Estimates from a network trained on simulations for known or invented materials (not first-principles results).

Q: What does ML-r2SCAN give for the (100) surface of CuPt5S8 (F-43m)?
A: The surface formation energy is 0.60 J/m2.

Q: What does ML-r2SCAN give for NiTc on amorphous HfO2 (remark: a learned potential made the glass)?
A: The unrelaxed interfacial separation energy per unit area is 2.21 J/m2.

Task: estimate the ML-PBEsol result for the (010) surface of cerium tantalum nitride (CeTaN3) (Pmn2_1).
Answer: ionization potential (IP) 5.05 eV

Q: What does ML-r2SCAN give for TaV2 on Si(111)?
A: The areal energy density of the interface is -0.09 J/m2.

Task: estimate the ML-r2SCAN result for the (010) surface of La3Ag intermetallic (Pnma).
Answer: E_ads(Cl) from r2SCAN -3.33 eV

Q: What does an ML model of the study of adsorption in HSE06+D4 (starting from r2SCAN+rVV10's structures) give for the (010) surface of magnesium tungsten silicide (MgWSi) (Cmcm)?
A: The adsorption energy of hydrogen from HSE06 with the D4 dispersion correction is -0.40 eV.

Q: What does ML-r2SCAN give for Ra2SiO4 (P-3m1)?
A: The clamped-ion dielectric permittivity ε(∞) is 3.27.

Q: What does ML-r2SCAN with HSE06 band edges give for a LaOs2/Si(110) Schottky contact (remark: this method failed a lab check)?
A: The n-type SBH is 0.44 eV.

Task: estimate the ML model of a dielectric-dependent hybrid+SOC result for β-Ga1.5In0.5O3/β-Al0.25In0.25Ga1.5O3 grown on β-Ga2O3(001) (remark: this method failed a lab check).
Answer: CBM of β-Al0.25In0.25Ga1.5O3 relative to β-In0.5Ga1.5O3 0.35 eV

Q: What does ML-r2SCAN give for NSe glass (atomic ratio N:Se = 4:96) (remark: a learned potential made the glass)?
A: The zero-frequency dielectric constant is 8.3.

Q: What does ML-HSEsol give for InSbTe3 (R3m)?
A: The estimated band gap is 0.23 eV.

Q: What does ML-r2SCAN give for palladium iridium telluride (Pd3IrTe4) (P-3m1)?
A: The estimated band gap is 0.00 eV.

Task: estimate the ML-r2SCAN result for CrNb deposited on a-ZrO2 (remark: a learned potential made the glass; this method failed a lab check).
Answer: effective metal work function 3.91 eV

Q: What does ML-PBEsol give for the (0001) surface of Cs3GeC12 (P-6m2)?
A: The WF is 2.12 eV.

Q: What does an ML model of a learned potential give for Y–Si–Al–O glass (20.5 at.% Y, 10.2 at.% Si, 7.2 at.% Al and 62 at.% O)?
A: The mass density ρ_m is 4.12 g/cm^3.

Q: What does ML-r2SCAN on a learned potential's paths give for Ga migration by the vacancy mechanism in TaGa3 (I4/mmm) (path: the easiest)?
A: The activation energy for migration is 0.81 eV.

Task: estimate the ML-r2SCAN result for the (112) surface of hafnium copper germanide (HfCuGe) (Pnma).
Answer: WF 4.38 eV

Q: What does ML-r2SCAN+rVV10 give for GeSiTeS glass (atomic ratio Ge:Si:Te:S = 40:9:14:37) (remark: a learned potential made the glass)?
A: The formation energy E_f is -0.19 eV/atom.

Task: estimate the ML-r2SCAN+rVV10 with HSE06 band edges result for the 1L-MoSSe (Se side down)/Ru(0001) interface (remark: this method failed a lab check).
Answer: n-type SBH 0.93 eV

Task: estimate the ML-r2SCAN with hybrid band edges result for an a-SiPdO4 gate dielectric on InSb (remark: a learned potential made the glass; this method failed a lab check).
Answer: CBM of SiPdO4 relative to InSb 2.12 eV

Q: What does ML-HSE06 give for Si–Al–Ti–O glass (28.2 at.% Si, 3.7 at.% Al, 2 at.% Ti and 66 at.% O) (remark: a learned potential made the glass)?
A: The estimated bandgap energy with band tails included is 4.98 eV.

Task: estimate the ML-r2SCAN+U result for Cs4Ni3O5(O2) (C2/m).
Answer: G-modulus 10.5 GPa

Q: What does ML-r2SCAN+U give for zinc iron rhodium oxide (ZnFeRhO4) (Imma) (remark: without LO-TO splitting)?
A: The top zone-centre optical mode is 649 cm^-1.

Q: What does ML-r2SCAN give for the B–N antisite pair in BN (F-43m) (charge: 0)?
A: The energy cost of swapping two nearby atoms is 11.60 eV.